Estimated by a model fitted to DFT

cubic Sc2O3 (Ia-3), Cu on Sc's site next to interstitial vanadium (V, which isn't a vacancy); ML-estimated HSE06 (remark: shallow levels aren't counted); transition level above valence band (-1/-2) 5.24 eV
rutile GeO2 (P42/mnm), silicon in place of one germanium atom beside aluminum on the germanium site; ML-predicted HSE06 (remark: shallow levels aren't counted); location of ε(0/-1) above the valence band edge 0.38 eV
monoclinic ZrO2 (P21/c), manganese atom at an interstitial site beside scandium at a zirconium site; ML-estimated HSE06 (remark: shallow levels aren't counted); transition level above valence band (+1/0) 2.98 eV
zinc-blende GaP (F-43m), Ti-on-Ga substitution next to Ag at a site normally held by Ga; surrogate HSE06 (remark: shallow levels aren't counted); 0/-1 charge-state transition energy above the VBM 0.5 eV
bulk hexagonal BN, Ca_B substitution paired with substitutional Cl on the N sublattice; ML-estimated HSE06 (remark: shallow levels aren't counted); location of ε(+1/0) above the valence band edge 4.68 eV
zinc-blende BAs, nearest-neighbor pair of interstitial Co and Hf at a B site; surrogate HSE06 (remark: shallow levels aren't counted); ε(+1/0) − E_V 1.65 eV
cubic Y2O3 (Ia-3), nearest-neighbor pair of Zn at an Y site and a Sr_Y substitution; surrogate HSE06 (remark: shallow levels aren't counted); +1/0 level relative to the VBM 0.63 eV
diamond cubic Si, Pd-on-Si substitution paired with Sb substituting for Si at nearest-neighbour distance; surrogate HSE06 (remark: shallow levels aren't counted); +1/0 level relative to the VBM 0.52 eV
monoclinic HfO2, single Cu interstitial next to the K-on-Hf substitution; ML-HSE06 (remark: shallow levels aren't counted); transition level above valence band (+2/+1) 0.74 eV
zinc-blende InP, vacant In site beside W in place of one In atom; surrogate HSE06 (remark: shallow levels aren't counted); ε(0/-1) − E_V 1.24 eV
wurtzite GaN, Zr occupying one Ga site with Re on the Ga sublattice as its nearest neighbour; ML-estimated HSE06 (remark: shallow levels aren't counted); ε(+1/0) referenced to the valence band edge 2.57 eV
hafnon, HfSiO4, B on Hf's site next to interstitial Cl; surrogate HSE06 (remark: shallow levels aren't counted); ε(-2/-3) − E_V 6.74 eV